Surrogate-model predictions

[ML-r²SCANh] SnMgO3 [R-3] (remark: without LO-TO splitting): highest-frequency Γ mode without LO–TO splitting = 658 1/cm
[ML-DFT (r2SCAN)] CdNa4BaGe4O12 [P-1] (remark: without LO-TO splitting): highest-frequency Γ mode without LO–TO splitting = 853 1/cm
[ML-r²SCAN+rVV10] NaSCN [Pnma] (remark: without LO-TO splitting): highest-frequency Γ mode without LO–TO splitting = 2178 1/cm
[ML-r²SCAN+rVV10] Ni3BiLi [P63/mmc] (remark: without LO-TO splitting): highest-frequency Γ mode without LO–TO splitting = 381 1/cm
[ML-r²SCAN+U] CoBaLiF6 [P2_1/c] (remark: without LO-TO splitting): highest-frequency Γ mode without LO–TO splitting = 594 1/cm
[ML-DFT (r2SCAN)] In6MnLaS8 [F-43m] (remark: without LO-TO splitting): highest-frequency Γ mode without LO–TO splitting = 301 1/cm
[ML-DFT (r2SCAN)] Ag2Bi(CO3)3Cl [P21/m] (remark: without LO-TO splitting): highest-frequency Γ mode without LO–TO splitting = 1630 1/cm
[ML-PBE0] Dy2RaO4 [Pnma] (remark: without LO-TO splitting): highest-frequency Γ mode without LO–TO splitting = 579 1/cm
[ML-DFT (r2SCAN)] Rh2NiGa3Li3Se10 [P-4m2] (remark: without LO-TO splitting): highest-frequency Γ mode without LO–TO splitting = 370 1/cm
[ML-hybrid DFT (HSE06)] Dy2BaSe4 [I4_1/amd] (remark: without LO-TO splitting): highest-frequency Γ mode without LO–TO splitting = 203 1/cm
[ML-DFT (r2SCAN)] C12H8CoN4 [C2/c] (remark: without LO-TO splitting): highest-frequency Γ mode without LO–TO splitting = 3291 1/cm
[ML-DFT (r2SCAN)] NaGdCr2O8 [I-4m2] (remark: without LO-TO splitting): highest-frequency Γ mode without LO–TO splitting = 979 1/cm